Estimates, from a fitted model

# ML-estimated optical refractive index; ML-estimated volume per atom [Å³]; ML-estimated microhardness [GPa]; ML-estimated bulk modulus [GPa]; ML-estimated bandgap [eV]
KBe4SbO7 = 1.72 10.03 9.1 120 5.35
K2La4H4S9 = 2.18 23.2 1.93 33.7 3.20
CsAlZrO4 = 1.76 16.86 7.1 70 5.79
Sr2MgP2H4O10 = 1.64 10.39 3.93 71 7.45